{"compound": "La15Al5In7Ag7Pt2", "space_group": "Pmn21", "method": "ML-r²SCAN", "lowest plasma frequency [eV]": 1.11}
{"compound": "Ni3Pd5", "space_group": "P4/mmm", "method": "ML-r²SCAN", "lowest plasma frequency [eV]": 5.86}
{"compound": "Zr₆Fe₂N", "space_group": "#14", "method": "ML-r²SCAN", "lowest plasma frequency [eV]": 1.37}
{"compound": "Sr₂MgPd₃Sb₄", "space_group": "#115", "method": "ML-r²SCAN", "lowest plasma frequency [eV]": 2.26}
{"compound": "BaAu2Nb", "space_group": "Pnma", "method": "ML-r²SCAN", "lowest plasma frequency [eV]": 1.65}
{"compound": "La3Sc6In5", "space_group": "Immm", "method": "ML-r²SCAN", "lowest plasma frequency [eV]": 1.16}
{"compound": "MgCuAg", "space_group": "#74", "method": "ML-r²SCAN", "lowest plasma frequency [eV]": 6.52}
{"compound": "Ca₃Cu₂Cr₃", "space_group": "#63", "method": "ML-r²SCAN", "lowest plasma frequency [eV]": 1.41}
{"compound": "BaGa₂SbAs", "space_group": "#123", "method": "ML-r²SCAN", "lowest plasma frequency [eV]": 2.62}
{"compound": "Ba₃Co₉Bi₄Te₂", "space_group": "#156", "method": "ML-r²SCAN", "lowest plasma frequency [eV]": 0.46}
{"compound": "AlC₄Cu₄", "space_group": "#38", "method": "ML-r²SCAN", "lowest plasma frequency [eV]": 2.29}
{"compound": "Nb6Ni7", "space_group": "R-3m", "method": "ML-r²SCAN", "lowest plasma frequency [eV]": 2.22}
{"compound": "CaCo₃P₂", "space_group": "#12", "method": "ML-r²SCAN", "lowest plasma frequency [eV]": 1.35}
{"compound": "Ru₅Co₃", "space_group": "#25", "method": "ML-r²SCAN", "lowest plasma frequency [eV]": 3.14}
{"compound": "BaSc₄Au₅", "space_group": "#123", "method": "ML-r²SCAN", "lowest plasma frequency [eV]": 2.27}
{"compound": "Pd5Pt2Au2", "space_group": "P-1", "method": "ML-r²SCAN", "lowest plasma frequency [eV]": 4.25}